Machine-learning estimates for known or invented materials.

Formula	Space group	Method	Bulk modulus [GPa]
ScNiRhNb	Pmmm	ML-r2SCAN	168
Al4SnS7	Pmn21	ML-r2SCAN	23.9
Hf<sub>8</sub>PdZn<sub>3</sub>	P4/mmm	ML-r2SCAN	124
Li<sub>2</sub>PbO<sub>3</sub> (lithium metaplumbate)	C2/m	ML-r2SCAN	84